# Estimates from a network trained on simulations for real and hypothetical materials (not simulated directly)

When tetragonal VCu2LiS4 in P-42m, #111 is calculated with ML-r2SCAN and r2SCAN+rVV10, the static dielectric constant ε_0 is 6.15.

When monoclinic Cu2Al3Ti3LiS12 in P21, #4 is calculated with ML-r2SCAN meta-GGA, the static dielectric constant ε_0 is 17.5.